Values estimated by a neural network for possibly hypothetical materials:

formula	symmetry	case	method	remark	result
In0.125Ga0.875As0.75Sb0.25/In0.875Ga0.125P on GaAs0.5P0.5(001)	-	-	ML-HSE06 with spin–orbit coupling	this method failed a lab check	conduction band step from In0.125Ga0.875As0.75Sb0.25 to In0.875Ga0.125P -0.09 eV
In0.9375Al0.0625As0.875Sb0.125/In0.75Al0.25As0.125P0.875 on InP(001)	-	-	ML-HSE06 with spin–orbit coupling	this method failed a lab check	conduction band step from In0.9375Al0.0625As0.875Sb0.125 to In0.75Al0.25As0.125P0.875 0.65 eV
monoclinic MgSrKSiN3	C2/m	-	ML-DFT (r2SCAN)	-	clamped-ion permittivity ε_∞ computed with the r2SCAN functional 4.36
bilayer of SiAs2	-	-	ML-r²SCAN+rVV10	this method failed a lab check	energy per unit area required to separate the layers 0.291 J/m²
SrTa2Os2	I4/mmm	-	ML-DFT (r2SCAN)	-	bulk resistivity at room temperature 36.0 μΩ-cm
amorphous Al2O3-MgO-Ta2O5-SiO2 (31.1 mol% MgO, 20.7 mol% SiO2 and 13.3 mol% Ta2O5, balance Al2O3)	-	-	ML-DFT (r2SCAN)	a learned potential made the glass	formation energy E_f -3.03 eV/atom
orthorhombic PtO2 (010)/tetragonal MnO2 (110) heterointerface, lattice match 2	-	-	ML-r²SCAN+rVV10 with HSE06 band edges	-	valence band step from MnO2 to PtO2 0.45 eV
orthorhombic Pt6MnLi	Pmmm	(041)-oriented surface	ML-DFT (r2SCAN)	-	vacuum work function 5.00 eV
amorphous Hf39Zr36La25 oxynitride with 62% N	-	-	ML-DFT (r2SCAN)	a learned potential made the glass	total dielectric constant (electronic + ionic) 27.2
amorphous Te49As43Ga8	-	-	ML-hybrid DFT (HSE06)	a learned potential made the glass	estimated E_g excluding tail states 1.38 eV
rhombohedral NiWCu2O6	R-3	-	ML-r²SCAN+U, with HSE06's ε∞	-	static dielectric constant ε_0 20.4
MgRhPt2B	P4/mmm	(101) surface	an ML model of the study of adsorption in HSE06+D4 (starting from r²SCAN's structures)	-	H adsorption energy (HSE06+D4) -0.85 eV
tetragonal HgCdTe2 (001) [zincblende (100)]/tetragonal K2PtCl4 (111) heterointerface	-	-	ML-r²SCAN+rVV10 with HSE06 band edges	-	valence band step from K2PtCl4 to HgCdTe2 1.73 eV
tetragonal GeO2 (110)/tetragonal InGaP2 (112) [zincblende (110)] heterointerface	-	-	ML-r²SCAN+rVV10 with HSE06 band edges	-	valence band step from InGaP2 to GeO2 -2.55 eV
triclinic C14H18BrClN2	P-1	-	ML-r²SCAN+rVV10	-	electron band mass 6.3 m₀
Na2ZnP2O7	P21/c	neutral O vacancy, O-rich	ML-DFT (r2SCAN)	-	E_f 4.35 eV
orthorhombic W2Y	Cmmm	-	ML-DFT (r2SCAN)	-	estimated energy gap 0.00 eV
C10H8Br2AgAs2	P63mc	-	ML-hybrid DFT (HSE06)	-	estimated energy gap 3.19 eV
cubic ordered In0.75Ga0.25P	P-43m	silicon-for-gallium substitution	an ML model of the study of a defect (r²SCAN+rVV10, against HSE06's band edges)	further charges may be stable	defect formation energy for a midgap Fermi level, minimized over the allowed atomic chemical potentials 0.02 eV
tetragonal Nb3Si2 (100)/tetragonal TiAl (101) junction, lattice match 2	-	-	ML-r²SCAN+rVV10	this method failed a lab check	work per unit area to separate the interface into two free surfaces 3.43 J/m²
monoclinic CH3NaO4Se	P2_1/c	-	ML-r²SCAN+rVV10	-	electron band mass 3.2 m₀
orthorhombic CuMnMg2Ge2	Pnma	Mn_Mg + Mg_Mn antisite pair, charge: 0	ML-DFT (r2SCAN)	-	formation energy of a close antisite pair 0.69 eV
crystalline RuTi on Al2O3, with 4.5 interfacial O atoms per nm²	-	-	ML-DFT (r2SCAN)	a learned potential made the glass; this method failed a lab check	WF_eff 4.25 eV
Cs4Na2ErLuBr12	Fm-3m	-	ML-r²SCAN+rVV10	-	hole mass 2.04 m₀
orthorhombic La2MgS4	Pnma	-	ML-DFT (r2SCAN)	-	hole mass 1.69 m₀
tetragonal Au8Pd14AlY	P4/mmm	(102)-oriented surface	ML-DFT (r2SCAN)	-	vacuum work function 4.84 eV
cubic Co2MnAl (100) on tetragonal BiOF (001)	-	-	ML-r²SCAN+rVV10 with HSE06 band edges	this method failed a lab check	Schottky barrier to the conduction band 0.59 eV
monolayer InSe/Ti3C2Cl2	-	-	ML-r²SCAN+rVV10 with HSE06 band edges	this method failed a lab check	Schottky barrier to the conduction band 0.56 eV
hexagonal Sn2CrTeO4	P-6m2	-	ML-r²SCAN+U	-	bulk modulus 85 GPa
orthorhombic YGe (010)/cubic BeSe (110) junction	-	-	ML-r²SCAN+rVV10	this method failed a lab check	work per unit area to separate the interface into two free surfaces 0.88 J/m²
amorphous Se37Ge34Si17Te12	-	-	an ML model of a learned potential	-	dens. 4.22 g/cm^3
orthorhombic CH3Br	Cmc2_1	-	ML-r²SCAN+rVV10	-	formation energy from the elements -0.18 eV/atom